Machine-learning estimates, not calculations

Within surrogate HSE06, the interstitial Te atom [+2] in HfO2 [Pca21] (polar orthorhombic) is found to have a long-range migration barrier of 1.48 eV.